Surrogate-model predictions

| Crystal | Space group | System | Functional | Result |
|---|---|---|---|---|
| 4H-SiC | - | substitutional silver impurity at the silicon site next to a substitutional beryllium impurity at the silicon site (Ag_Si–Be_Si) | ML-DFT-HSE06 | association energy for (Ag_Si–Be_Si)^{-2} formed from Ag_Si^{-1} + Be_Si^{-1} (positive = bound) 0.4 eV |
| monoclinic ZrO2 | P21/c | As on O's site next to W on Zr's site | surrogate DFT-HSE06 | association energy for (As_O–W_Zr)^{-1} formed from As_O^{-1} + W_Zr^{0} (positive = bound) 0.7 eV |
| diamond cubic Si | - | silver on a lattice site next to indium on a lattice site (Ag_Si–In_Si) | surrogate DFT-HSE06 | association energy for neutral defects (positive = bound) 1.4 eV |
| monoclinic HfO2 | P21/c | Fe on Hf's site next to Y on Hf's site | ML-DFT-HSE06 | association energy for neutral defects (positive = bound) 0.76 eV |